Machine-learning estimates, not calculations

bixbyite In2O3, nearest-neighbor pair of an extra, interstitial O atom and a Li interstitial by ML-predicted HSE06 → binding energy (positive if they attract) (Fermi level at mid-gap) 0.28 eV
fluorite CaF2, Mg occupying one Ca site and an extra F atom between lattice sites side by side by surrogate HSE06 → stabilization energy of the pair in Mg_Ca(0) + F_i(0) → Mg_Ca–F_i(0) 0.34 eV
m-ZrO2, extra Fe atom between lattice sites and a single In atom replacing Zr side by side by ML-HSE06 → binding energy (Fermi level at mid-gap) 0.45 eV
4H-SiC, titanium at a silicon site next to interstitial cobalt by estimated HSE06 → binding energy (Fermi level at the conduction band's bottom) 0.98 eV
diamond-cubic Ge (Fd-3m), interstitial Li atom directly beside the Li_i defect by ML-estimated HSE06 → binding energy (positive if they attract) (between neutral defects) 0 eV
m-HfO2, O interstitial beside a Mn interstitial by surrogate HSE06 → binding energy (positive if they attract) (Mn_i(+1) + O_i(0) → Mn_i–O_i(+1)) 1.81 eV
HfZrO4 (Pc), In on the Zr sublattice paired with the Ge_Zr substitutional defect at nearest-neighbour distance, an ordered alloy by surrogate HSE06 → binding energy of the complex formed via Ge_Zr(-2) + In_Zr(-1) → Ge_Zr–In_Zr(-3) -0.09 eV
rutile SnO2, complex of substitutional Hf on the Sn sublattice and an extra, interstitial H atom by ML-estimated HSE06 → pair binding energy for a Fermi level at the conduction band's bottom 0.15 eV
diamond cubic Si (Fd-3m), interstitial C next to interstitial Na by ML-predicted HSE06 → binding energy (Fermi level at the conduction band's bottom) 1.12 eV
wurtzite GaN, complex of Re on the Ga site and a Zn_Ga substitution by estimated HSE06 → binding energy in the neutral charge state 2.85 eV
α-quartz SiO2, As_Si-Nb_Si pair by ML-HSE06 → neutral binding energy 2.48 eV
InGaZnO4 (P2/m), extra Li atom between lattice sites and Nb at a site normally held by Zn side by side, an ordered alloy by estimated HSE06 → binding energy for Nb_Zn(+3) + Li_i(+1) → Nb_Zn–Li_i(+4) -0.9 eV
2H-WS2, F_S-O_S complex by ML-HSE06 → binding energy, neutral complex from neutral partners 0.33 eV
bulk 2H-MoS2, Lu_Mo-V_S pair by ML-predicted HSE06 → binding energy for E_F pinned at mid-gap 0.28 eV
wurtzite AlN, Se_N-H_i complex by estimated HSE06 → binding energy (positive if they attract) (Se_N(+1) + H_i(+1) → Se_N–H_i(+2)) -0.34 eV
zinc-blende InP, Cu occupying one In site immediately neighbouring a single Cd atom replacing In by estimated HSE06 → binding energy of the -3 complex -0.57 eV
zircon, ZrSiO4, C on the O site paired with Ta replacing a Si atom by ML-estimated HSE06 → binding energy (Fermi level at the valence band's top) -1.39 eV
In0.5Ga0.5As, with In and Ga in alternate (001) planes (the real alloy is mostly random), first-neighbour pair formed by a single Ti atom replacing Ga and substitutional Sr on the Ga site by ML-HSE06 → complex binding energy with E_F at the conduction band's bottom 0.34 eV
diamond (C), As-on-C substitution with the Cr_C substitutional defect as its nearest neighbour by ML-HSE06 → binding energy (positive if they attract) (As_C(+1) + Cr_C(+1) → As_C–Cr_C(+2)) -1.59 eV
wurtzite ZnO (P63mc), Te on the O sublattice next to the Ti_Zn substitutional defect by surrogate HSE06 → Fermi-level-dependent binding energy at the valence band's top -0.56 eV
β-Si3N4 (P63/m), complex of Y on the Si sublattice and the N vacancy at nearest-neighbour separation by ML-predicted HSE06 → binding energy (positive if they attract) (between neutral defects) 4.76 eV
GaSb-I, Ti on Ga's site next to a vacancy of Ga by ML-estimated HSE06 → binding energy (positive if they attract) (between neutral defects) 1.16 eV
β-Ga2O3, Al_Ga-B_Ga pair by ML-HSE06 → complex binding energy with E_F at the conduction band's bottom 0.01 eV
c-BAs, nearest-neighbor pair of an O interstitial and Na on the B site by ML-predicted HSE06 → pair binding energy for a Fermi level at the valence band's top 0.99 eV
α-Al2O3, Be_Al-Cl_O pair by estimated HSE06 → binding energy when E_F lies at the conduction band's bottom 0.9 eV
cubic Y2O3, complex of an Al_Y substitution and a Li_i interstitial by ML-estimated HSE06 → binding energy evaluated at the conduction band's bottom 0.55 eV
bulk hexagonal BN, complex of Ge at a B site and K replacing a B atom by surrogate HSE06 → binding energy in the neutral charge state 2.92 eV
cubic ZnS, Re occupying one Zn site and C occupying one S site on neighbouring sites by ML-predicted HSE06 → binding energy (positive if they attract) (Fermi level at the conduction band's bottom) 0.29 eV
tetragonal GeO2, empty Ge lattice site immediately neighbouring one W atom in place of a host Ge atom by estimated HSE06 → binding energy (positive if they attract) (W_Ge(+2) + v_Ge(0) → W_Ge–v_Ge(+2)) 0.98 eV
zinc-blende GaP, substitutional Re on the Ga site in the first coordination shell of one K atom in an interstitial position by ML-HSE06 → binding energy of the complex formed via Re_Ga(+1) + K_i(+1) → Re_Ga–K_i(+2) -0.14 eV
zinc-blende GaAs, nearest-neighbour pair of Cl at a site normally held by As and a single In atom replacing Ga by ML-HSE06 → binding energy with the Fermi level at mid-gap 0.2 eV